Machine-learning estimates, not calculations

## Pm-3m CoAl(110) on Pnma Cr3C(010)
surrogate r2SCAN+rVV10 results
work of separation: 4.92 J/m^2

## Mg(0001) on Ca-ended CaZrO3(010) (orthorhombic perovskite structure)
surrogate r2SCAN+rVV10 results
remark: this method failed a lab check: a work of adhesion's change between two substrates
work of separation: 0.93 J/m^2

## I41/amd Mo2N(100) on P4mm PbTiO3(100)
surrogate r2SCAN+rVV10 results
remark: this method failed a lab check: work of separation
work of separation: 2.89 J/m^2

## ZrRh3 (110)/trigonal La2O3 (0001) interface
surrogate r2SCAN+rVV10 results
remark: this method failed a lab check: work of separation
work of separation: 1.65 J/m^2

## Ir (100)/PdGa (110) interface
surrogate r2SCAN+rVV10 results
work of separation: 4.48 J/m^2

## LiPd (0001)/Ca5P3O12F (10-11) interface
surrogate r2SCAN+rVV10 results
remark: this method failed a lab check: work of separation
work of separation: 1.17 J/m^2

## TiAl(101) on TaN(11−20) (ε-TaN structure)
surrogate r2SCAN+rVV10 results
remark: this method has passed no lab check, and failed one on pairs that react
work of separation: 3.06 J/m^2

## Ni2In3 (10-10)/Ta5B6 (010) interface
surrogate r2SCAN+rVV10 results
work of separation: 4.02 J/m^2

## I4/mmm In(101) on P-6m2 WC(10-11)
surrogate r2SCAN+rVV10 results
work of separation: 2.48 J/m^2

## NbSb2 (10-1)/Nb3Ge (111) interface
surrogate r2SCAN+rVV10 results
work of separation: 2.36 J/m^2

## RbDyO2 (10-14)/Cu3TaS4 (110) interface
surrogate r2SCAN+rVV10 results
work of separation: 0.98 J/m^2

## LiGa (111)/NiS (02-21) interface
surrogate r2SCAN+rVV10 results
work of separation: 1.54 J/m^2

## P6/mmm TaB2(0001) on Pm-3m ZrRh3(111)
surrogate r2SCAN+rVV10 results
work of separation: 5.53 J/m^2

## HfS2 (0001)/CaMg2N2 (0001) interface
surrogate r2SCAN+rVV10 results
work of separation: 0.84 J/m^2

## Ni(111) on HfC(001) (rock salt structure)
surrogate r2SCAN+rVV10 results
remark: this method has passed no lab check, and failed one on pairs that react
work of separation: 3.12 J/m^2

## V2AlC (0001)/ZnO (11-20) interface
surrogate r2SCAN+rVV10 results
remark: this method failed a lab check: work of separation
work of separation: 3.98 J/m^2

## Hf (0001)/Y4C5 (010) interface
surrogate r2SCAN+rVV10 results
work of separation: 3.83 J/m^2

## P63/mmc TiSe(10-10) on Fm-3m K2SnCl6(100)
surrogate r2SCAN+rVV10 results
remark: this method failed a lab check: work of separation
work of separation: 0.36 J/m^2

## P21/c Pd7Se2(001) on P-6m2 MoP(0001)
surrogate r2SCAN+rVV10 results
work of separation: 3.88 J/m^2

## CuAl (001)/CsF (100) interface
surrogate r2SCAN+rVV10 results
remark: this method failed a lab check: work of separation
work of separation: 0.57 J/m^2

## LaMg (110)/AlB2 (10-12) interface
surrogate r2SCAN+rVV10 results
work of separation: 2.98 J/m^2

## Pr2O2Te (103)/AlSb (110) interface
surrogate r2SCAN+rVV10 results
work of separation: 0.77 J/m^2

## Cr5B3 (001)/ZnGeN2 (010) interface
surrogate r2SCAN+rVV10 results
remark: this method failed a lab check: work of separation
work of separation: 4.46 J/m^2

## K (100)/LaNi2 (100) interface
surrogate r2SCAN+rVV10 results
work of separation: 0.74 J/m^2

## Pb(111) on LiF(001) (rock salt structure)
surrogate r2SCAN+rVV10 results
remark: this method failed a lab check: a work of adhesion's change between two substrates
work of separation: 0.25 J/m^2

## Li2Te (110)/IrSb3 (110) interface
surrogate r2SCAN+rVV10 results
work of separation: 0.77 J/m^2

## Fm-3m Au(111) on R-3m Bi4Se3(0001)
surrogate r2SCAN+rVV10 results
work of separation: 0.92 J/m^2

## TiAl (101)/CaAg (001) interface
surrogate r2SCAN+rVV10 results
work of separation: 1.94 J/m^2

## Pm-3m LuMg(100) on Cmc21 Ca3Ti2O7(100)
surrogate r2SCAN+rVV10 results
remark: this method failed a lab check: work of separation
work of separation: 2.56 J/m^2

## HfSe3 (001)/SrAl4O7 (100) interface
surrogate r2SCAN+rVV10 results
work of separation: 0.3 J/m^2

## Ca (111)/ZrSiO4 (101)
surrogate r2SCAN+rVV10 results
remark: this method failed a lab check: a work of adhesion's change between two substrates
work of separation: 1.66 J/m^2

## SrSnO3 (010)/Cu2CdSnS4 (001) interface
surrogate r2SCAN+rVV10 results
work of separation: 0.78 J/m^2